Q: What does ML-r²SCAN give for GaSn2 [P-3m1]?
A: The estimated VBM–CBM gap is 0.00 eV.

Task: estimate the ML-r2SCAN+rVV10 result for Bi2KNpS6 [R3].
Answer: estimated VBM–CBM gap 0.73 eV

Task: estimate the ML-r2SCAN+U result for F15LiRb2TiV2 [P-1] (remark: without LO-TO splitting).
Answer: highest optical phonon frequency at Γ 719 cm^-1

Task: estimate the ML-r2SCAN+D3 result for a-As37Sb10Si12Te41 (remark: a learned potential made the glass).
Answer: energy of formation per atom 0.07 eV/atom

Task: estimate the ML-r²SCAN result for amorphous Si51Y30Al19 oxynitride with 12% N (remark: a learned potential made the glass).
Answer: energy of formation per atom -2.98 eV/atom

Q: What does ML-r²SCAN give for AuGe2Pt [Fm-3m]?
A: The estimated VBM–CBM gap is 0.00 eV.

Q: What does ML-HSE06 give for Ag3Co4O12Sr [I-4m2]?
A: The estimated VBM–CBM gap is 0.00 eV.

Task: estimate the ML-r²SCAN result for O9TlV3 [C2/c].
Answer: electron effective mass m* 2.9 mₑ